Surrogate-model predictions

- P6/mmm YGa2(11-20) on I4/m Nb4N5(100): estimated r2SCAN+rVV10 work of separation 2.48 J/m²
- bcc Mo(110) deposited on cubic RbF(100): estimated r2SCAN+rVV10 (remark: this method failed a lab check: work of separation) work of separation 0.35 J/m²
- palmierite-type Sr3V2O8(01-12) deposited on hexagonal CaP(10-10): estimated r2SCAN+rVV10 work of separation 1.37 J/m²
- Pnma BaH2(001) on I-4 BPO4(100): estimated r2SCAN+rVV10 work of separation 0.72 J/m²
- I4/mmm Pt2Si(101) on I-42d AgAlSe2(101): estimated r2SCAN+rVV10 (remark: this method failed a lab check: work of separation) work of separation 1.24 J/m²
- cubic LaPt2(111) deposited on hexagonal Hf3Al3C5(0001): estimated r2SCAN+rVV10 work of separation 3.28 J/m²
- fcc Pd(110) deposited on tetragonal ZnF2(101): estimated r2SCAN+rVV10 (remark: this method failed a lab check: work of separation) work of separation 0.92 J/m²
- Cmcm SrSn(010) on Fm-3m Al(100): estimated r2SCAN+rVV10 work of separation 0.97 J/m²
- tetragonal ZrSiS(001) deposited on tetragonal BaMoO4(001): estimated r2SCAN+rVV10 (remark: this method failed a lab check: work of separation) work of separation 0.38 J/m²
- D8m V5Si3(100) deposited on orthorhombic BaTiO3(100): estimated r2SCAN+rVV10 (remark: this method failed a lab check: work of separation) work of separation 3.15 J/m²
- Ir(111) in contact with N-terminated Ti3AlN(001): estimated r2SCAN+rVV10 (remark: this method has passed no lab check, and failed one on pairs that react) work of separation 4.63 J/m²
- rhombohedral PdCoO2(01-12) deposited on rhombohedral LiRhO2(10-14): estimated r2SCAN+rVV10 (remark: this method failed a lab check: work of separation) work of separation 2.23 J/m²
- P63/mmc Ru(0001) on Im-3m K(110): estimated r2SCAN+rVV10 work of separation 1.21 J/m²
- tetragonal Sn(110) deposited on orthorhombic SrZnO2(001): estimated r2SCAN+rVV10 (remark: this method failed a lab check: work of separation) work of separation 0.99 J/m²
- trigonal MgBe2N2(10-11) deposited on hexagonal ZnO(11-20): estimated r2SCAN+rVV10 work of separation 1.12 J/m²
- pyrite-type CuS2(100) deposited on orthorhombic Sb2S3(100): estimated r2SCAN+rVV10 (remark: this method failed a lab check: work of separation) work of separation 0.23 J/m²
- fcc Pd(100) deposited on γ-Bi2MoO6(110): estimated r2SCAN+rVV10 (remark: this method failed a lab check: work of separation) work of separation 1.22 J/m²
- cubic Laves phase YNi2(111) deposited on cubic AlSb(111)B: estimated r2SCAN+rVV10 (remark: this method failed a lab check: work of separation) work of separation 3.08 J/m²
- Pnnm NiSb2(101) on P4/mmm TiAlN2(001) [rock salt (100)]: estimated r2SCAN+rVV10 work of separation 1.53 J/m²
- cubic V3Sn(100) deposited on trigonal SrSb2O6(10-12): estimated r2SCAN+rVV10 (remark: this method failed a lab check: work of separation) work of separation 3.17 J/m²
- cubic SnF3(100) deposited on trigonal HfS2(0001): estimated r2SCAN+rVV10 work of separation 0.17 J/m²
- fcc Pd(111) deposited on rhombohedral CdCl2(0001): estimated r2SCAN+rVV10 (remark: this method failed a lab check: work of separation) work of separation 0.54 J/m²
- L21 Co2MnSn(111) deposited on L12 HfIr3(111): estimated r2SCAN+rVV10 work of separation 4.67 J/m²
- hexagonal Ru(10-11) deposited on orthorhombic Ca2SnO4(101): estimated r2SCAN+rVV10 (remark: this method failed a lab check: work of separation) work of separation 1.54 J/m²
- orthorhombic RuB2(001) deposited on rhombohedral MoS2(0001): estimated r2SCAN+rVV10 (remark: this method failed a lab check: work of separation) work of separation 1.54 J/m²
- Pb(111) in contact with ZrN(110): estimated r2SCAN+rVV10 (remark: this method has passed no lab check, and failed one on pairs that react) work of separation 1.77 J/m²
- tetragonal TiAlN2(001) [rock salt (100)] deposited on C49 ZrSi2(001): estimated r2SCAN+rVV10 work of separation 2.28 J/m²
- orthorhombic ScGe(010) deposited on cubic SrN2O6(100): estimated r2SCAN+rVV10 (remark: this method failed a lab check: work of separation) work of separation 2.76 J/m²
- P42/mnm RuO2(100) on Pm-3m CoGa(110): estimated r2SCAN+rVV10 work of separation 2.1 J/m²
- Nb(110) in contact with B-terminated W2B(001): estimated r2SCAN+rVV10 (remark: this method has passed no lab check, and failed one on pairs that react) work of separation 5.16 J/m²
- rhombohedral InSe(0001) deposited on hexagonal MoTe2(0001): estimated r2SCAN+rVV10 work of separation 0.24 J/m²
- cubic SnF3(100) deposited on hexagonal BaAgP(10-10): estimated r2SCAN+rVV10 work of separation 0.85 J/m²